Crystal	Symmetry	Theory	Remark	Estimated electronic band gap [eV]
LiGa3Te5	P213	ML-HSE06	-	1.79
Nd2Mo4O15	Cmcm	ML-HSE06	4f levels left out	4.70
Be3Si3B2P8	Pc	ML-HSE06	-	1.64
MnSrCuGeSe4	I-4	ML-DD-r2SCANH with spin-orbit coupling	-	1.47
K3BaSr2Nb6O15F3	Amm2	ML-HSE06	-	0.00
Zn5Ga3Ni8Pb6O30	P2/m	ML-HSE06	-	0.24
Ac5Y3Fe3Si3Ge9	I4mm	ML-HSE06	-	0.00
Ge3N4	Fm-3m	ML-HSE06	-	3.29
PdGe6N4	Cmcm	ML-HSE06	-	0.00
Er4In3BTe12	C2/m	ML-G0W0 with spin-orbit coupling	4f levels left out	1.35
Na3Li3Fe4O9	P2_1/m	ML-HSE06	-	3.38
P2S5	Fdd2	ML-evGW0	-	4.57
Nb15BiO41	C2	ML-HSE06	-	2.29
YTePb2I4Br	Pmmn	ML-HSE06	-	2.30
Ba2Pb	Pnma	ML-HSE06	-	0.25
AgLiNH	Pnma	ML-HSE06	-	1.67